Estimates, from a fitted model

Table. ML-estimated Debye temperature θ_D [K].
intermetallic Rh$_{0.49}$Ru$_{0.51}$ | 483
strontium cadmium antimonide (SrCdSb$_2$) | 198
cesium iron selenide (CsFe$_2$Se$_2$) | 186
lithium niobium zinc oxide (Li$_3$NbZn$_2$O$_6$) | 505
Pt$_2$Se$_2$Tl | 151
PrBiTe | 195
orthorhombic lanthanum iron boride (La$_2$Fe$_5$B$_4$) (Fmmm) | 422
intermetallic SrMg$_2$Bi$_2$ | 225
YRh2Sn (Fm-3m) | 297
intermetallic BaTi$_3$Bi$_4$ | 179
Al5AgS8 | 341
intermetallic LaAl$_7$Au$_3$ | 336
intermetallic Mn$_{0.8}$Nb$_{0.2}$ | 419
hexagonal intermetallic SmTlNi (P-62m) | 209
GdY | 196
Ca0.98Fe0.02O | 641